Surrogate-model predictions

ML-HSE06 gives Li on Hf's site next to S on O's site in monoclinic HfO2 (remark: shallow levels aren't counted) a -1/-3 level, VBM-referenced of 3.04 eV.